KMnBi (P4/nmm)
functional: ML-r2SCAN+rVV10 shifted to the HSE06 gap
direct absorption at 589 nm: 14 per μm

Sr$_{4}$MnHfO$_{8}$ (Cmmm)
functional: ML-r2SCAN+U shifted to the HSE06 gap
direct absorption at 589 nm: 0 per μm

K4Pt3I5Br5 (Cm)
functional: ML-r2SCAN+rVV10 shifted to the HSE06 gap
direct absorption at 589 nm: 0 per μm

TaF$_{5}$ (C2/m)
functional: ML-r2SCAN+rVV10 shifted to the HSE06 gap
direct absorption at 589 nm: 0 per μm

monoclinic Cs2CrMnBr6 (C2/m, monoclinic)
functional: ML-r2SCAN+U+rVV10 shifted to the HSE06 gap
direct absorption at 589 nm: 0 per μm

TiCr(PSe$_{4}$)$_{2}$ (P1)
functional: ML-r2SCAN+U shifted to the HSE06 gap
direct absorption at 589 nm: 13 per μm

Ba$_{2}$CrSbO$_{6}$ (R$\bar{3}$m)
functional: ML-r2SCAN shifted to the HSE06 gap
direct absorption at 589 nm: 0 per μm

Cs$_{2}$KBi$_{2}$Cl$_{9}$ (I4cm)
functional: ML-r2SCAN shifted to the HSE06 gap with spin–orbit coupling
direct absorption at 589 nm: 0 per μm

C$_{3}$H$_{8}$N$_{2}$O$_{6}$Zn (P2$_{1}$2$_{1}$2$_{1}$)
functional: ML-r2SCAN+rVV10 shifted to the HSE06 gap
direct absorption at 589 nm: 0 per μm

monoclinic CsLiAcBr5 (C2, monoclinic)
functional: ML-r2SCAN+rVV10 shifted to the HSE06 gap
direct absorption at 589 nm: 0 per μm

SeSb (P2$_{1}$2$_{1}$2$_{1}$)
functional: ML-r2SCAN+rVV10 shifted to the HSE06 gap
direct absorption at 589 nm: 20 per μm

Sn$_{3}$At$_{3}$Br$_{2}$Cl (P3m1)
functional: ML-r2SCAN shifted to the HSE06 gap with spin–orbit coupling
direct absorption at 589 nm: 4 per μm